{"compound": "Mn6Be2Ga3Cu6Ni3", "space_group": "Fm-3m", "method": "ML-HSE06", "estimated band gap [eV]": 0.00}
{"compound": "NaGaTe₂", "space_group": "No. 122", "method": "ML-HSE06", "estimated band gap [eV]": 2.33}
{"compound": "SiNb₂O₆", "space_group": "No. 15", "method": "ML-HSE06", "estimated band gap [eV]": 1.18}
{"compound": "C₉H₁₄N₂O₆", "space_group": "No. 4", "method": "ML-DD-r2SCANH with spin-orbit coupling", "estimated band gap [eV]": 7.83}
{"compound": "MgHfBr₆", "space_group": "No. 6", "method": "ML-HSE06", "estimated band gap [eV]": 4.04}
{"compound": "CeWO5", "space_group": "C2/c", "method": "ML-HSE06", "estimated band gap [eV]": 3.27}
{"compound": "SrNiN₂", "space_group": "No. 38", "method": "ML-HSE06", "estimated band gap [eV]": 0.28}
{"compound": "FrCaYCl6", "space_group": "P-31c", "method": "ML-HSE06", "estimated band gap [eV]": 6.70}
{"compound": "HfGe4O10", "space_group": "Ama2", "method": "ML-HSE06", "estimated band gap [eV]": 5.11}
{"compound": "YSnTe", "space_group": "No. 129", "method": "ML-HSE06", "estimated band gap [eV]": 0.00}
{"compound": "Li₂CuPbO₅", "space_group": "No. 193", "method": "ML-HSE06", "estimated band gap [eV]": 0.06}
{"compound": "Mg3V2O8", "space_group": "P31m", "method": "ML-GW (G0W0@r2SCAN)", "estimated band gap [eV]": 5.99}